Estimates for ideal, clean interfaces

compound & theory & remark & W$_{sep}$ [J m-2] \\
\hline
P63/mcm Nb5N6(0001) on R-3m Bi3Se4(0001) & surrogate r2SCAN+rVV10 & - & 1.8 \\
orthorhombic KAuO$_{2}$ (001) covered by monoclinic Pt$_{6}$Si$_{5}$ (001) & surrogate r2SCAN+rVV10 & this method failed a lab check: work of separation & 0.45 \\
tetragonal BaTiO$_{3}$ (210) covered by cubic ScF$_{3}$ (110) & surrogate r2SCAN+rVV10 & - & 1.32 \\
tetragonal RbN$_{3}$ (001) covered by cubic ScNiSb (110) & surrogate r2SCAN+rVV10 & - & 0.79 \\
hexagonal YB$_{2}$ (10$\bar{1}$1) covered by orthorhombic Pt$_{2}$Ge$_{3}$ (100) & surrogate r2SCAN+rVV10 & - & 2.79 \\
Ce (111) deposited on MoN (0001) & surrogate r2SCAN+rVV10 & this method has passed no lab check, and failed one on pairs that react & 4.15 \\
P4/mmm FePt(001) on Fm-3m TbAs(100) & surrogate r2SCAN+rVV10 & - & 2.76 \\
rhombohedral CdCN$_{2}$ (01$\bar{1}$2) covered by orthorhombic Pd$_{3}$S (001) & surrogate r2SCAN+rVV10 & this method failed a lab check: work of separation & 1.2 \\
cubic HfMo$_{2}$ (111) covered by cubic YMg (110) & surrogate r2SCAN+rVV10 & - & 3.47 \\
cubic K$_{2}$SnCl$_{6}$ (110) covered by hexagonal NbAu$_{2}$ (10$\bar{1}$1) & surrogate r2SCAN+rVV10 & this method failed a lab check: work of separation & 1.07 \\
tetragonal TiGa$_{3}$ (101) covered by cubic YbIn (111) & surrogate r2SCAN+rVV10 & - & 2.26 \\
Pm-3m TbZn(100) on P4132 Mo3Al2C(100) & surrogate r2SCAN+rVV10 & - & 3.95 \\
rhombohedral LaAlO$_{3}$ (0001) covered by cubic TiIr$_{3}$ (110) & surrogate r2SCAN+rVV10 & this method failed a lab check: work of separation & 1.65 \\
cubic CsAu (110) covered by tetragonal Rb$_{2}$HgO$_{2}$ (101) & surrogate r2SCAN+rVV10 & - & 0.41 \\
orthorhombic Ge$_{2}$ON$_{2}$ (110) covered by rhombohedral RbTmS$_{2}$ (10$\bar{1}$4) & surrogate r2SCAN+rVV10 & - & 1.09 \\
Au (111) deposited on V$_{2}$C (111) & surrogate r2SCAN+rVV10 & this method has passed no lab check, and failed one on pairs that react & 2.91 \\
hexagonal PdTe (10$\bar{1}$0) covered by cubic Ir (110) & surrogate r2SCAN+rVV10 & - & 2.82 \\
cubic PaN (111) covered by cubic Co (111) & surrogate r2SCAN+rVV10 & - & 5.14 \\
orthorhombic ScAlN$_{2}$ (100) [wurtzite (11-20)] covered by orthorhombic BaAg$_{2}$ (011) & surrogate r2SCAN+rVV10 & this method failed a lab check: work of separation & 1.09 \\
orthorhombic Ta$_{3}$N$_{5}$ (001) covered by tetragonal CoPt (100) & surrogate r2SCAN+rVV10 & this method failed a lab check: work of separation & 3.26 \\
Fm-3m NdTe(100) on Pnma Sr3SiO(010) & surrogate r2SCAN+rVV10 & this method failed a lab check: work of separation & 0.82 \\
P63/mmc Tc(0001) on C2/m Nb2Se(001) & surrogate r2SCAN+rVV10 & - & 2.42 \\
tetragonal IrO$_{2}$ (101) covered by cubic SrTl (100) & surrogate r2SCAN+rVV10 & - & 2.95 \\
Ta(110) on B-ended MoB2(0001) (rhombohedral MoB2 structure) & surrogate r2SCAN+rVV10 & this method has passed no lab check, and failed one on pairs that react & 6.12 \\